Surrogate-model predictions

- In0.5Ga0.5As, with In and Ga in alternate (001) planes (the real alloy is mostly random), -1 state of vacancy-assisted F on As sites (with V_As): estimated r2SCAN activation energy for migration 2.33 eV
- BAs, diffusing Cr interstitials carrying total charge +1, zinc-blende: estimated HSE06 migration barrier 2.05 eV
- GaSb [F-43m], Sc interstitial with charge +1, zinc-blende: ML-predicted r2SCAN long-range migration barrier 1.21 eV
- YF3 [Pnma], interstitial Ge atoms, q = +4, orthorhombic: ML-r2SCAN migration barrier 1.92 eV
- MgO, interstitial Ti [0], rock-salt: ML-HSE06 migration barrier 0.66 eV
- 4H-SiC, Cd_Si with a neighbouring V_Si in charge state 0: ML-predicted r2SCAN activation energy for migration 4.47 eV
- rock-salt TaC, Zn_Ta–V_Ta pair: ML-r2SCAN activation energy for migration 4.35 eV
- rutile TiO2, Au_i in charge state -1: estimated HSE06 migration barrier 1.18 eV